Properties predicted by machine learning for possibly hypothetical materials (not simulated directly)

compound; space group; theory; result
CrSiAsS; P3m1; ML-r2SCAN+rVV10 and r2SCAN; maximum longitudinal piezoelectric stress coefficient 0.20 C m⁻²
TiY7; R-3m; ML-r2SCAN meta-GGA; Fermi-surface rms average of vF 1.94 ×10⁵ m/s